Machine-learning estimates for known or invented materials (not first-principles results).

When monolayer TiS3 on Fe(110) is calculated with ML-r2SCAN+rVV10 with HSE06 band edges (remark: this method failed a lab check), the electron injection barrier is 0.06 eV.

We ran ML-DFT-r2SCAN on Ba<sub>3</sub>Ra<sub>9</sub>Zr<sub>4</sub>Pt<sub>8</sub>O<sub>36</sub> (11-1) [#2] and found that its E<sub>surf</sub> is 1.11 J m⁻².